However they are worded, all statements below give machine-learned estimates of the named method's results, not calculations or measurements. Some random noise has been added.

Method: estimated HSE06; property: defect-pair binding energy (all species neutral, positive for attraction); structure: a single B interstitial in the first coordination shell of P substituting for Ge in SiGe, ordered as zinc blende (the real alloy is random); value: 1.5 eV.
Next is an interstitial Zr atom and substitutional Ag side by side in germanium, where estimated HSE06 puts the pair binding strength (energy by which the neutral pair lies below its separate neutral constituents) at 2.5 eV.
Turning to Ru occupying one Ge site immediately neighbouring the La_Ge substitutional defect in SiGe, ordered as zinc blende (the real alloy is random), the estimated HSE06 neutral complex binding energy amounts to 1.5 eV.
The association energy (energy released on pairing, with all species neutral) that estimated HSE06 assigns to the nearest-neighbour configuration of one Ag atom in an interstitial position and the Zn_i defect in Si (Fd-3m) is 0.78 eV.
Question: For Cu at a site normally held by Si directly beside the Cr interstitial in SiGe, ordered as zinc blende (the real alloy is random), what is the neutral binding energy (referenced to the two isolated neutral defects, positive if pairing is favoured) in estimated HSE06? Answer: 2.2 eV.
For reference, the estimated HSE06 pairwise binding energy for the Cu interstitial next to a single Zr atom replacing Ge in germanium (remark: all defects neutral) is 2.4 eV.
[estimated HSE06] The interstitial-to-cluster binding energy for a vacant site bordered by three Mg in substitutional positions in silicon after capturing an interstitial Pd atom (remark: all defects neutral) is 2.6 eV.
System: Cd on the Si sublattice paired with one Ni atom in an interstitial position at nearest-neighbour distance in Si; functional: estimated HSE06; association energy (energy released on pairing, with all species neutral): about 1.7 eV.
For the TeBe2V cluster in silicon (remark: all defects neutral), estimated HSE06 gives the overall binding energy as 5.85 eV.
The predicted binding energy of the added interstitial for the Zn interstitial held at a complex of one vacancy and two Be on adjoining lattice sites in Ge (Fd-3m) (remark: all defects neutral), using estimated HSE06, is about 3.3 eV.
Estimated HSE06 predicts the pair binding energy (neutral charge states, negative if unbound) for the Ba-on-Si substitution and an interstitial Cu atom in adjacent positions in the silicon lattice to be 2.0 eV.
With estimated HSE06, the trap binding energy (last interstitial only, all species neutral, positive if trapped) for germanium containing the Al interstitial attached to the dopant-decorated vacancy Be3V is 3.2 eV.
Density functional theory with estimated HSE06 puts the neutral-pair binding energy for the nearest-neighbour pair of the P_Ge substitutional defect and one Mo atom in an interstitial position in germanium at about 0.6 eV.
The estimated HSE06 number for the neutral binding energy (referenced to the two isolated neutral defects, positive if pairing is favoured) of the Na_i defect and Mn at an interstitial site in adjacent positions in the silicon lattice is 1.0 eV.
